# Machine-learning estimates (not simulated directly)

compound; space group; method; plasma frequency [eV]
tetragonal Rh4AuPt3La2; P-4m2, #115; ML-r2SCAN; 3.4
CaPd2Au4; I4/mmm; ML-r2SCAN; 4.5
tetragonal Al2ZnNi5; I4/mmm, #139; ML-r2SCAN; 4.5
monoclinic Sn2BiAgTe4; P2/m, #10; ML-r2SCAN+rVV10; 2.0
tetragonal MgLaGeF; P4/nmm, #129; ML-r2SCAN; 1.1
orthorhombic Ni2Pd2SiC; Pmmm, #47; ML-r2SCAN; 3.0
trigonal Ra5Ge3F; P-3, #147; ML-r2SCAN; 1.1
CaYZn4; Imm2; ML-r2SCAN; 4.3